Estimated by a model fitted to DFT

Compound; Method; Work of separation W_sep [J/m²]
Ra(100) (Im-3m)/HoMg(100) (Pm-3m); surrogate r2SCAN+rVV10; 1.1
Ni2In3(01-11) (P-3m1)/Cu(100) (Fm-3m); surrogate r2SCAN+rVV10; 2.3